Surrogate-model predictions

ML-r2SCAN+rVV10 run on RuO2(110) (P42/mnm) grown on Mo(100) (Im-3m) finished: work of interfacial separation = 5.05 J/m2